Task: estimate the ML-hybrid DFT (HSE06) result for NaCaGdO3 in No. 8.
Answer: predicted band gap 5.25 eV

Task: estimate the ML-DD-r2SCANH with spin-orbit coupling result for Ba2ScInTe5 in No. 36.
Answer: predicted band gap 1.52 eV

Q: What does ML-hybrid DFT (HSE06) give for Li4BeAs2 in No. 166?
A: The predicted band gap is 1.66 eV.

Q: What does ML-hybrid DFT (HSE06) give for MgCoCl4 in P2/m?
A: The predicted band gap is 4.28 eV.

Task: estimate the ML-hybrid DFT (HSE06) result for MoSn15Ge16Si32 in P-4.
Answer: predicted band gap 0.70 eV

Task: estimate the ML-hybrid DFT (HSE06) result for Y2W4O11 in No. 15.
Answer: predicted band gap 1.74 eV

Task: estimate the ML-hybrid DFT (HSE06) result for CdSn3SbTeSe2 in No. 187.
Answer: predicted band gap 0.00 eV

Task: estimate the ML-GW (G0W0 from r2SCAN) result for GeSb2O7 in C2/c.
Answer: predicted band gap 3.26 eV

Q: What does ML-hybrid DFT (HSE06) give for Si3C2S2 in P-4m2?
A: The predicted band gap is 1.30 eV.

Q: What does an ML model of an optimally tuned hybrid with spin-orbit coupling give for ZnIn2SiP4 in P222?
A: The predicted band gap is 2.10 eV.

Q: What does ML-DD-r2SCANH with spin-orbit coupling give for SrCd2As2 in Pnma?
A: The predicted band gap is 0.81 eV.

Task: estimate the ML-hybrid DFT (HSE06) result for CsBiHgBr6 in No. 149.
Answer: predicted band gap 3.50 eV

Q: What does ML-hybrid DFT (HSE06) give for CsMgCl3 in P63/mmc?
A: The predicted band gap is 6.67 eV.

Task: estimate the ML-DD-r2SCANH with spin-orbit coupling result for Mg2NbP3 in No. 44.
Answer: predicted band gap 0.50 eV

Task: estimate the ML-hybrid DFT (HSE06) result for Ta3TiCu4Br12 in No. 4.
Answer: predicted band gap 1.32 eV

Task: estimate the ML-DD-r2SCANH with spin-orbit coupling result for LaKInTaO6 in No. 216.
Answer: predicted band gap 6.65 eV